Formula & Space group & System & Method & Remark & Result \\
\hline
monoclinic LiNiSe & #12 & (31-1)-oriented surface & ML-DFT (r2SCAN) & - & surface energy 0.35 J/m² \\
cubic Ca$_8$Bi$_5$Te & #199 & - & ML-r2SCAN+rVV10 & - & formation energy -1.16 eV per atom \\
triclinic Ba$_6$Cd$_3$Bi$_2$S$_{12}$ & #2 & - & ML-DD-r2SCANH with spin-orbit coupling & - & predicted band gap 2.81 eV \\
AlGaSb (18.75% Al)/In$_{0.1875}$Al$_{0.8125}$As$_{0.875}$P$_{0.125}$ heterojunction, pseudomorphic on AlAs(001) & - & - & ML-HSE06+SOC & this method failed a lab check & electron barrier from the first layer into the second 0.01 eV \\
β-Al$_{1.25}$In$_{0.25}$Ga$_{0.5}$O$_3$/β-(Al$_{0.625}$Ga$_{0.375}$)$_2$O$_3$ heterojunction, pseudomorphic on β-AlGaO$_3$(010) & - & - & an ML model of a dielectric-dependent hybrid+SOC & this method failed a lab check & hole barrier from the first layer into the second -0.06 eV \\
monoclinic CsTlZrTe$_3$ & #14 & (001)-oriented surface & ML-DFT (r2SCAN) & - & surface energy 0.13 J/m² \\
RbAlTe2 & I4/mcm & - & ML-r2SCAN+rVV10 & - & predicted band gap 2.20 eV \\
Rh$_3$Pt/a-Al$_2$O$_3$ gate stack, with 2 O/nm² at the interface & - & - & ML-DFT (r2SCAN) & a learned potential made the glass & unrelaxed work of separation 1.53 J/m² \\
amorphous W76Ge24 oxide & - & - & ML-r2SCAN with HSE06's shift & a learned potential made the glass; this method failed a lab check & predicted Tauc gap 4.11 eV \\
Ra6Bi2O11 & P1 & - & ML-hybrid DFT (HSE06) & - & predicted band gap 2.63 eV \\
BaN₂O₃PbSiSr & Ima2 & - & ML-PBE0 & - & formation energy -1.75 eV per atom \\
cubic TeO$_2$ & #225 & (110)-oriented surface & ML-DFT (r2SCAN) & - & surface energy 0.22 J/m² \\
film of PbF$_2$(111) on tetragonal HfO$_2$(001) & - & - & ML-r2SCAN+rVV10 with HSE06 band edges & - & valence offset (film less substrate) 0.24 eV \\
largely disordered AlIr/a-Al$_2$O$_3$ gate stack & - & - & ML-DFT (r2SCAN) & a learned potential made the glass & unrelaxed work of separation 2.71 J/m² \\
orthorhombic TlGaO$_3$ & #62 & - & ML-DFT (r2SCAN) & - & electronic permittivity by r2SCAN 6.16 \\
orthorhombic YIn$_2$Cu$_3$ & #71 & (010)-oriented surface & ML-DFT (r2SCAN) & - & work function 4.07 eV \\